Output of a DFT surrogate for known or invented materials (not calculations).

| Crystal | Symmetry | System | Method | Remark | Result |
|---|---|---|---|---|---|
| Zr8TiGa6Co | I4/m | - | ML-r²SCAN | - | absorption of a small sphere in water (700 to 1350 nm) 5.1 μm²/μm³ |
| Ag2MgGeTe4 | Pc | at 300 K | ML-r2SCAN+rVV10 | - | lattice thermal conductivity (c) 0.7 W/(m K) |
| AuGaGd4S8 | F-43m | - | ML-r2SCAN and PBEsol+U | - | largest longitudinal d 6 pC/N |
| ordered HfGa0.5Al0.5 | P21/m | - | ML-r²SCAN | - | lowest plasma frequency 3.1 eV |
| Sr3Cu6Ge2P7 | P31m | - | ML-r2SCAN+rVV10 | - | daylight through a 10 nm film 37 % |
| CsLiHfSe3 | P21/m | - | ML-r2SCAN+rVV10 | - | formation energy with spin-orbit coupling -1.6 eV/atom |
| Tm3Nb3Ge6Pt5 | Cmmm | - | ML-r²SCAN | 4f levels left out | estimated band gap with spin-orbit coupling 0.0 eV |
| BaZn2S2 | P-3m1 | - | ML-r2SCAN+rVV10 and r2SCAN | - | mean longitudinal polar phonon 32 meV |
| VCrCoO | F-43m | - | ML-r²SCAN | - | absorption of a small sphere in water (400 to 700 nm) 10 μm²/μm³ |
| Sr4Ca2Ru3W2O14(10-10) slab | P63/mmc | - | ML-r²SCAN | - | tensile surface stress averaged over directions 0.7 N/m |
| Sr3GeS4 | Pmmm | - | ML-r2SCAN+rVV10 shifted to the HSE06 gap | - | refractive index at long wavelengths 2.5 |
| CsNdTe2 | R-3m | - | ML-r2SCAN+rVV10 | - | vibrational free energy (200 K) -30 meV/atom |
| SrMg7ScAl4In | P42/nmc | - | ML-r²SCAN | - | plasmonic quality −ε1/ε2 at 633 nm 0.4 |
| PdCu6Au5 | P4/mmm | - | ML-r²SCAN | - | permittivity at 633 nm (ε2) 11 |
| Y2BiO4(IO4) | I-4m2 | - | ML-r2SCAN shifted to the HSE06 gap | - | Abbe number 24 |
| Rb2Pu(PO4)2 | Cmcm | - | ML-r2SCAN+U shifted to the HSE06 gap | - | Abbe number 32 |
| Ce2Al6NiS13 | Pnma | - | ML-r²SCAN | - | estimated band gap with spin-orbit coupling 0.8 eV |
| ordered Zn0.75Cd2Hg0.25FeSe4 | Imm2 | at 300 K | ML-r2SCAN+rVV10 | - | tunnelling percent of conductivity 9 |
| La8NiAg4Au3 | P4mm | - | ML-r²SCAN | - | states at Fermi level with spin-orbit coupling 0.8 per eV per atom |
| AlCrScSe6 | P42nm | - | ML-r²SCAN | - | lowest plasma frequency 0.9 eV |
| LaAlSiAgAu16 | Pmmm | - | ML-r²SCAN | - | states at Fermi level 0.32 per eV per atom |
| Ba2RhPd | P21/m | - | ML-r²SCAN | - | daylight through a 10 nm film 30 % |
| Ba7Pd2Ca2 | Cmmm | - | ML-r²SCAN | - | interband ε2 (1 eV) 26 |
| CuGeH4 | Pnma | - | ML-r2SCAN+rVV10 | - | magnetisation 0.01 T |